compound & symmetry & case & method & remark & result \\
\hline
a-SiO2/a-HfO2 heterostructure with a ternary oxide interlayer of 75 cation% P and 25 cation% V & - & - & ML-r2SCAN & a learned potential made the glass; this method failed a lab check; the HfO2 is largely crystalline & ΔVth -0.46 V \\
Mg2SnCl12F7 & P-3 & - & ML-r2SCAN+rVV10 & - & enthalpy of formation -1.6 eV per atom \\
LiAuP2 & Cc, No. 9 & vacant Au site & ML-HSE06 & further charges may be stable & (+/0) CTL above the VBM 0.1 eV \\
ZrV2B2(112) slab & I4/mmm, No. 139 & - & ML-r2SCAN & - & work function Φ 4.0 eV \\
Al2O2(ZrO3) & C2/c, No. 15 & (31-2) facet & ML-r2SCAN & - & E_vac − E_VBM 7.1 eV \\
a-SiO2/a-HfO2 heterostructure with a ternary oxide interlayer of 50 cation% Ag and 50 cation% P & - & - & ML-r2SCAN & a learned potential made the glass; this method failed a lab check; the HfO2 is largely crystalline & ΔVth -0.86 V \\
Ba6SnO8 & P4_2/mmc, No. 131 & - & ML-r2SCAN & - & ion-clamped dielectric constant 3.8 \\
Nd2GePPdC & Pm, No. 6 & - & ML-r2SCAN & - & ωp 3.2 eV \\
CaAl2ThO6 & P4/nbm, No. 125 & - & ML-r2SCAN & - & clamped-ion permittivity ε∞ computed with the r2SCAN functional 4.0 \\
Cs4K3AgF8 & Pm & - & ML-r2SCAN & - & conduction-band effective mass 0.6 mₑ \\
crystalline HfTiN2/amorphous ZrO2 & - & - & ML-r2SCAN & a learned potential made the glass & unrelaxed interfacial separation energy per unit area 2.6 J m⁻² \\
ZrNiSb & Pnma & - & ML-r2SCAN+D4 & - & shear elastic modulus 57 GPa \\